Machine-learning estimates, not calculations

| Compound | Theory | Remark | Work of separation [J/m²] |
|---|---|---|---|
| fcc Pt (110) deposited on body-centered tetragonal In (001) | estimated r2SCAN+rVV10 | - | 3.72 |
| CsCl-type LiTl (100) deposited on cubic SrPd₂ (100) | estimated r2SCAN+rVV10 | - | 1.81 |
| monoclinic Ca₃V₂O₈ (100) deposited on trigonal Tm₂O₂S (011̄1) | estimated r2SCAN+rVV10 | - | 0.95 |
| Fd-3m Pd13Te3(111) on R-3m Bi(0001) | estimated r2SCAN+rVV10 | - | 1.64 |
| Fm-3m Ca(110) on I-4 Ni3P(110) | estimated r2SCAN+rVV10 | - | 2.31 |
| I-42d CdSnAs2(101) on F-43m GaN(110) | estimated r2SCAN+rVV10 | - | 0.73 |
| tetragonal CuGaTe₂ (110) deposited on scheelite-type CaZnF₄ (101) | estimated r2SCAN+rVV10 | - | 0.5 |
| cubic CoSi (110) deposited on trigonal Sb₂Te (0001) | estimated r2SCAN+rVV10 | - | 0.84 |
| fcc Al (111) deposited on hexagonal Zr₅Al₃C (0001) | estimated r2SCAN+rVV10 | - | 2.89 |
| cubic CoAl (110) deposited on spinel Mg₂GeO₄ (110) | estimated r2SCAN+rVV10 | this method failed a lab check: work of separation | 2.04 |
| antifluorite Mg₂Si (110) deposited on cubic BaSe (100) | estimated r2SCAN+rVV10 | - | 0.48 |
| fcc Pd (111) deposited on L12 ThRh₃ (111) | estimated r2SCAN+rVV10 | - | 3.77 |
| fcc Pt (100) deposited on hexagonal Zr₃Al₃C₅ (0001) | estimated r2SCAN+rVV10 | - | 4.82 |
| D0a TaNi₃ (001) deposited on cubic AlP (110) | estimated r2SCAN+rVV10 | this method failed a lab check: work of separation | 2.65 |
| AuCu3-type TmIn₃ (110) deposited on tetragonal ZrSiS (001) | estimated r2SCAN+rVV10 | - | 1.08 |
| cubic Yb (111) deposited on A15 Nb₃Te (111) | estimated r2SCAN+rVV10 | - | 2.22 |
| monoclinic ScNbO₄ (110) deposited on trigonal Mg₃Nb₆O₁₁ (112̄0) | estimated r2SCAN+rVV10 | - | 1.57 |
| rhombohedral Sb₂Te₃ (0001) deposited on tetragonal ZrO₂ (101) | estimated r2SCAN+rVV10 | - | 0.34 |
| D03 LaMg₃ (111) deposited on trigonal TiS₂ (0001) | estimated r2SCAN+rVV10 | this method failed a lab check: work of separation | 2.07 |
| hexagonal Ti (0001) deposited on cubic Mo₃Ge (110) | estimated r2SCAN+rVV10 | - | 5.36 |
| oP₁₀-CrB₄ (100) deposited on rhombohedral Pd₂₀Te₇ (112̄0) | estimated r2SCAN+rVV10 | - | 3.47 |
| P6/mmm YCu5(10-10) on Pm-3m TbMg(110) | estimated r2SCAN+rVV10 | - | 2.39 |
| AuCu3-type TmIn₃ (100) deposited on cubic YMg (110) | estimated r2SCAN+rVV10 | - | 2.12 |
| tetragonal WB (001) deposited on tetragonal RuIn₃ (001) | estimated r2SCAN+rVV10 | this method failed a lab check: work of separation | 2.12 |